compound	symmetry	method	onset of direct absorption at 1 per μm [eV]
Y5AgS8	I-4	ML-r2SCAN shifted to the HSE06 gap + spin-orbit coupling	2.71